Approximate values from a learned model (not first-principles results).

| Formula | Space group | System | Method | Remark | Result |
|---|---|---|---|---|---|
| YIr/InGaP₂(001) interface | - | - | ML-r²SCAN | - | interfacial energy σ -0.6 J/m² |
| monolayer PdSe2 on Ta2Se | - | - | ML-r2SCAN+rVV10 | - | unrelaxed W_sep 0.4 J/m² |
| Ba1 Hf7 O16 Rh1 | P1 | - | ML-r2SCAN0 | - | E_f -3.5 eV atom⁻¹ |
| InP0.125Sb0.875/In0.4375Al0.5625As0.375Sb0.625 on GaSb(001) | - | - | ML-HSE06 + SOC | this method failed a lab check | VBO (InP₀.₁₂₅Sb₀.₈₇₅ − In₀.₄₃₇₅Al₀.₅₆₂₅As₀.₃₇₅Sb₀.₆₂₅) 0.6 eV |
| Se3 Tl2 | R3̄c | interstitial selenium diffusion, path: the easiest | ML-r2SCAN on a learned potential's paths | - | diffusion energy barrier 0.4 eV |
| Hf2 La1 Na1 O6 | Pmn2₁ | - | ML-r²SCAN | - | E_f -3.6 eV atom⁻¹ |
| La₀.₅Y₀.₅Al₀.₂₅Ga₀.₇₅O₃/PbGeO₃, coherently strained to (001)-oriented KTa₀.₇₅Nb₀.₂₅O₃ | - | - | an ML model of a dielectric-dependent hybrid + SOC | this method failed a lab check | CBO (PbGeO₃ − La₀.₅Y₀.₅Al₀.₂₅Ga₀.₇₅O₃) -4.0 eV |
| tetragonal BaTe₂(100)/hexagonal CdS(101̄0) | - | - | ML-r2SCAN+rVV10 with HSE06 band edges | - | VBO (BaTe₂ − CdS) 1.7 eV |
| Fe(110)/Y₂Si₂O₇(110) interface | - | - | ML-r2SCAN+rVV10 with HSE06 band edges | - | electron Schottky barrier 2.2 eV |
| (111)-oriented N1 Ti2 Zr2 surface | P4/mmm | - | ML-PBEsol | - | electron work function 4.2 eV |
| amorphous Lu45La22Fe17Hf16 oxide | - | - | ML-r²SCAN | a learned potential made the glass | ε(0) 19 |
| Al1 Pt7 Si2 | I4/mmm | - | ML-HSE06 | - | predicted energy band gap 0.0 eV |
| Al4Fe4NiIr | C2221 | - | ML-PBEsol + SOC | - | room-temperature resistivity 34 uOhm cm |
| Os | Im3̄m | Zn as a dilute alloying solute | ML-r²SCAN | - | ΔH_sol (elemental solute reference) 0.8 eV |
| amorphous Si50Nb41B9 oxide | - | - | ML-r2SCAN+rVV10 | a learned potential made the glass | formation energy E_f -2.9 eV atom⁻¹ |
| a-Si₀.₅₄Ta₀.₄₆O₁.₃₈N₀.₅₆ | - | - | ML-r²SCAN | a learned potential made the glass | energy of formation -2.3 eV atom⁻¹ |
| C3 Rh1 Ta4 | P6₃/mmc | interstitial rhodium diffusion, path: the easiest | ML-r2SCAN on a learned potential's paths | - | diffusion energy barrier 0.7 eV |
| TiTcO4 | C2/m | (001) surface | ML-r²SCAN | - | surface energy per unit area 1.0 J/m² |
| Ba2 Ge11 O24 | P1 | - | ML-HSE06, on the structure from r2SCAN+rVV10 | - | optical dielectric constant ε∞ calculated with HSE06 3.1 |
| Au1 Co10 Cu2 Ga16 Ge4 | Pm | - | ML-r²SCAN | - | bulk elastic modulus 128 GPa |
| Ge3 Li1 P1 Te5 | R3m | - | ML-r2SCAN+rVV10 | - | isotropic average of the lattice thermal conductivity tensor at 300 K without isotopic disorder (phonon Boltzmann equation, r2SCAN meta-GGA) 1.1 W/m·K |
| amorphous Hf73Zn25Al2 oxide | - | - | ML-r²SCAN | a learned potential made the glass | ε(0) 18 |
| Mg2Pt | Pnma | (001) surface | an ML model of the study of adsorption in HSE06+D4 (starting from r2SCAN's structures) | - | ΔE_ads(CO) at the HSE06-D4 level -0.8 eV |
| BGa(PN)4 | P-43m | - | ML-r2SCAN+D4 | - | E_f -0.3 eV atom⁻¹ |